Estimated by a model fitted to DFT

At the surrogate r²SCAN+rVV10 level, BaAg5(0001) on a Zr(10-11) substrate shows an interface separation energy of 2.68 J m-2.

At the surrogate r²SCAN+rVV10 level, TaS2(0001) on a LaPd3(100) substrate shows an interface separation energy of 2.09 J m-2.

According to surrogate r²SCAN+rVV10, I4/mcm Fe2B(101) on Pca21 ZrO2(100) (remark: this method failed a lab check: work of separation) has an interface separation energy of 1.49 J m-2.

At the surrogate r²SCAN+rVV10 level, Fm-3m Al(110) on P63/mmc Hf(10-11) shows an interface separation energy of 3.37 J m-2.

According to surrogate r²SCAN+rVV10, R-3m RbHoSe2(11-20) on R-3m LaCuO2(01-12) has an interface separation energy of 0.89 J m-2.

At the surrogate r²SCAN+rVV10 level, ZrGe(001) on a SrBr2(100) substrate (remark: this method failed a lab check: work of separation) shows an interface separation energy of 0.65 J m-2.

At the surrogate r²SCAN+rVV10 level, CuS(0001) on a MgAl2C2(10-11) substrate (remark: this method failed a lab check: work of separation) shows an interface separation energy of 1.52 J m-2.

According to surrogate r²SCAN+rVV10, LaRh(010) on a Bi2O2S(021) substrate (remark: this method failed a lab check: work of separation) has an interface separation energy of 1.58 J m-2.

According to surrogate r²SCAN+rVV10, NiSb2(010) on a LiO(10-12) substrate (remark: this method failed a lab check: work of separation) has an interface separation energy of 0.91 J m-2.

At the surrogate r²SCAN+rVV10 level, P6/mmm ThNi2(0001) on P63/mmc AlTi4N3(0001) shows an interface separation energy of 5.13 J m-2.

At the surrogate r²SCAN+rVV10 level, VNi3(101) on a CaIr2P2(10-10) substrate (remark: this method failed a lab check: work of separation) shows an interface separation energy of 3.41 J m-2.

At the surrogate r²SCAN+rVV10 level, I4/mmm Mn2Au(001) on Pnma Sr3SiO(010) (remark: this method failed a lab check: work of separation) shows an interface separation energy of 1.21 J m-2.

At the surrogate r²SCAN+rVV10 level, Fm-3m CrN(100) on I-42m Cu2WS4(001) shows an interface separation energy of 0.47 J m-2.

At the surrogate r²SCAN+rVV10 level, VNi3(112) on a Si3Ge(112) [diamond structure (110)] substrate (remark: this method failed a lab check: work of separation) shows an interface separation energy of 3.75 J m-2.

According to surrogate r²SCAN+rVV10, c-BN(111)A on a TlBiTe2(0001) substrate has an interface separation energy of 0.51 J m-2.

At the surrogate r²SCAN+rVV10 level, Ta2C(01-11) on an Au(110) substrate shows an interface separation energy of 3.03 J m-2.

According to surrogate r²SCAN+rVV10, the MgB-terminated MgB2(10−14)–Sn(100) interface (remark: this method has passed no lab check, and failed one on pairs that react) has a work of interfacial separation per unit area of 1.52 J m-2.

According to surrogate r²SCAN+rVV10, V3Sb(100) on a Ta3Al2C(110) substrate has an interface separation energy of 4.09 J m-2.

According to surrogate r²SCAN+rVV10, PdSb2(110) on a CdTe(110) substrate (remark: this method failed a lab check: work of separation) has an interface separation energy of 0.85 J m-2.

At the surrogate r²SCAN+rVV10 level, hexagonal La(0001) on a Cu3PSe4(010) substrate (remark: this method failed a lab check: work of separation) shows an interface separation energy of 3.05 J m-2.

According to surrogate r²SCAN+rVV10, TaTe4(110) on a LaMg(110) substrate has an interface separation energy of 2.02 J m-2.

According to surrogate r²SCAN+rVV10, La(111) on TiSi2(111) (C54 structure) (remark: this method has passed no lab check, and failed one on pairs that react) has a work of interfacial separation per unit area of 2.62 J m-2.

At the surrogate r²SCAN+rVV10 level, LaRhO3(001) on a Ho2O2Se(01-11) substrate shows an interface separation energy of 1.38 J m-2.

At the surrogate r²SCAN+rVV10 level, NiB(010) on a MgCu2(110) substrate shows an interface separation energy of 2.89 J m-2.

According to surrogate r²SCAN+rVV10, Fd-3m LaRu2(110) on P-3m1 Co2AlSi2(11-20) has an interface separation energy of 3.61 J m-2.

According to surrogate r²SCAN+rVV10, bcc W(110) on a BiF3(101) substrate (remark: this method failed a lab check: work of separation) has an interface separation energy of 1.4 J m-2.

At the surrogate r²SCAN+rVV10 level, Nb3S4(10-10) on a Ca(111) substrate shows an interface separation energy of 1.9 J m-2.

According to surrogate r²SCAN+rVV10, P63/mmc Zr(10-11) on Fm-3m PbS(110) (remark: this method failed a lab check: work of separation) has an interface separation energy of 2.52 J m-2.

According to surrogate r²SCAN+rVV10, Sc3InN(110) on a CdTe(100) substrate (remark: this method failed a lab check: work of separation) has an interface separation energy of 1.63 J m-2.

According to surrogate r²SCAN+rVV10, P63/m Nb3S4(10-10) on I4/mmm Na4OI2(001) (remark: this method failed a lab check: work of separation) has an interface separation energy of 0.57 J m-2.

According to surrogate r²SCAN+rVV10, InGaP2(100) [zincblende (110)] on a LaCuOS(102) substrate has an interface separation energy of 0.88 J m-2.

At the surrogate r²SCAN+rVV10 level, tetragonal ZrO2(101) on a GdVO4(100) substrate shows an interface separation energy of 1.37 J m-2.